# Predictions of a model fitted to DFT for real and hypothetical materials

With ML-r2SCAN+rVV10, we obtain for 1L-TiS3 on a ZrSiSe electrode a work per unit area to rigidly separate the interface of 0.31 J/m2.

With ML-hybrid DFT (HSE06), we obtain for non-crystalline Te77As23 (remark: a learned potential made the glass) a predicted band gap Eg excluding band-tail states of 1.20 eV.

Calculations on Bi(0001)/La2SiO5(−101) with ML-r2SCAN+rVV10 with HSE06 band edges yield an Ec − EF at the interface of 3.26 eV.

Calculations on non-crystalline Ge58As29Nb13 with ML-r2SCAN+rVV10 (remark: a learned potential made the glass) yield a Young's modulus E of 69 GPa.

Calculations on Pt(001) on YAlO3(001) (orthorhombic perovskite structure) with ML-r2SCAN+rVV10 with HSE06 band edges yield an Ec − EF at the interface of 4.24 eV.

With ML-DFT (r2SCAN), we obtain for Ni1 O6 Sr1 Te2 in P2_1/c, #14 an isotope-pure κph at room temperature, averaged over directions (BTE, r2SCAN) of 1.52 W m⁻¹ K⁻¹.

With ML-HSE06 with spin–orbit coupling, we obtain for the junction between Al0.125Ga0.875P and GaSb, strained to Al0.5Ga0.5P (001) (remark: this method failed a lab check) a band offset CBM(GaSb) − CBM(Al0.125Ga0.875P) of -0.29 eV.

Calculations on the (11-1) surface of C6H8O4Zn in P2/c (from the bulk band edges) with ML-DFT (r2SCAN) yield a VBM depth below vacuum of 6.92 eV.

Calculations on Cl3 Cs2 O2 Rb5 in Cm, #8 with ML-hybrid DFT (HSE06) yield a predicted energy band gap of 2.39 eV.

With ML-DFT (r2SCAN), we obtain for Ge4 Nb3 Y2 in Pnma, #62 a K0 of 136 GPa.

With ML-r2SCAN+rVV10 with HSE06 band edges, we obtain for Pm-3m NiAl(110) on R3c Ag3AsSe3(11-20) (remark: this method failed a lab check) an Ec − EF at the interface of 0.96 eV.

With ML-DFT (r2SCAN), we obtain for a (101)-oriented Er4 Ge4 Na1 surface in Pnma, #62 a surface energy σ of 1.03 J/m2.